Machine-learning estimates, not calculations

ML-estimated r2SCAN+rVV10 gives ThRh3(111) on top of Pt2B(0001) a work of separation (WoS) of 3.95 J m⁻².
ML-estimated r2SCAN+rVV10 predicts that the CuAu(101)/CaTiO3(100) interface (remark: this method failed a lab check: a work of adhesion's change between two substrates) has an interfacial cleavage energy of 0.72 J m⁻².
ML-estimated r2SCAN+rVV10 gives I4/mmm In(110) on Im-3m V(110) a work of separation (WoS) of 2.7 J m⁻².
ML-estimated r2SCAN+rVV10 gives PtSb(10-11) on top of ScTe(10-10) a work of separation (WoS) of 1.14 J m⁻².
ML-estimated r2SCAN+rVV10 predicts that CoGa(111) on top of Ca(111) has a work of separation (WoS) of 3.1 J m⁻².
ML-estimated r2SCAN+rVV10 predicts that Pm-3m K3AuO(100) on Pnma LaBO3(101) has a work of separation (WoS) of 0.69 J m⁻².
ML-estimated r2SCAN+rVV10 predicts that Sr2Nb5O9(001) on top of ScPt3(100) has a work of separation (WoS) of 2.62 J m⁻².
ML-estimated r2SCAN+rVV10 predicts that Nb2Se(100) on top of MoSi2(001) has a work of separation (WoS) of 2.37 J m⁻².
ML-estimated r2SCAN+rVV10 gives Fm-3m Co2MnSi(111) on P-3m1 La2O3(0001) (remark: this method failed a lab check: work of separation) a work of separation (WoS) of 2.22 J m⁻².
ML-estimated r2SCAN+rVV10 predicts that YGe3(010) on top of CaS(100) (remark: this method failed a lab check: work of separation) has a work of separation (WoS) of 1.48 J m⁻².
ML-estimated r2SCAN+rVV10 predicts that Pm-3m Na3OCl(110) on F-43m TmNiSb(110) has a work of separation (WoS) of 1.31 J m⁻².
ML-estimated r2SCAN+rVV10 gives SnS(100) on top of RbO(011) a work of separation (WoS) of 0.35 J m⁻².
ML-estimated r2SCAN+rVV10 predicts that Pt3Ge(101) on top of CuAlSe2(103) (remark: this method failed a lab check: work of separation) has a work of separation (WoS) of 1.61 J m⁻².
ML-estimated r2SCAN+rVV10 predicts that Fd-3m LaPt2(111) on R-3m B13C2(0001) has a work of separation (WoS) of 4.16 J m⁻².
ML-estimated r2SCAN+rVV10 gives P-6m2 NbN(10-11) on Fm-3m Au(110) a work of separation (WoS) of 3.23 J m⁻².
ML-estimated r2SCAN+rVV10 predicts that KMgF3(110) on top of rhombohedral MoS2(0001) has a work of separation (WoS) of 0.25 J m⁻².
ML-estimated r2SCAN+rVV10 gives tetragonal GeO2(100) on top of Sb2Te2Se(0001) a work of separation (WoS) of 0.25 J m⁻².
ML-estimated r2SCAN+rVV10 gives Co2FeSi(100) on top of GaAs(110) (remark: this method failed a lab check: work of separation) a work of separation (WoS) of 2.11 J m⁻².
ML-estimated r2SCAN+rVV10 gives In(001) on top of Re(0001) a work of separation (WoS) of 2.71 J m⁻².
ML-estimated r2SCAN+rVV10 gives cubic CdS(110) on top of Na2S(111) a work of separation (WoS) of 0.44 J m⁻².
ML-estimated r2SCAN+rVV10 gives Sr2Ru3O10(10-1) on top of ZnSe(100) (remark: this method failed a lab check: work of separation) a work of separation (WoS) of 1.12 J m⁻².
ML-estimated r2SCAN+rVV10 predicts that BiAlO3(11-20) on top of NiSi3P4(102) has a work of separation (WoS) of 1.98 J m⁻².
ML-estimated r2SCAN+rVV10 gives C2/m TaSb2(20-1) on Fm-3m KCl(100) (remark: this method failed a lab check: work of separation) a work of separation (WoS) of 0.22 J m⁻².
ML-estimated r2SCAN+rVV10 gives TiAl(101) on Nb2O5(110) (B-type pentoxide structure) (remark: this method failed a lab check: a work of adhesion's change between two substrates) an interfacial cleavage energy of 2.18 J m⁻².
ML-estimated r2SCAN+rVV10 gives TiO2(101) [I4_1/amd] on top of NaCl(100) a work of separation (WoS) of 0.37 J m⁻².
ML-estimated r2SCAN+rVV10 gives P42/mnm RuO2(100) on Fm-3m ZrN(100) a work of separation (WoS) of 3.04 J m⁻².
ML-estimated r2SCAN+rVV10 predicts that Ta(100) on top of TaN(10-10) [P-62m] has a work of separation (WoS) of 4.48 J m⁻².
ML-estimated r2SCAN+rVV10 gives CoGe(001) on top of SnNb2O6(100) (remark: this method failed a lab check: work of separation) a work of separation (WoS) of 1.4 J m⁻².
ML-estimated r2SCAN+rVV10 predicts that Cu2CdGeS4(010) on top of MgGeO3(11-1) has a work of separation (WoS) of 0.67 J m⁻².
ML-estimated r2SCAN+rVV10 gives MgAu(110) on top of TaSi2(10-11) a work of separation (WoS) of 2.09 J m⁻².
ML-estimated r2SCAN+rVV10 gives ZnGa2O4(100) on top of RuS2(100) a work of separation (WoS) of 1.58 J m⁻².
ML-estimated r2SCAN+rVV10 predicts that Pm-3m ScPt(111) on I4/mmm K2MgH4(001) (remark: this method failed a lab check: work of separation) has a work of separation (WoS) of 0.88 J m⁻².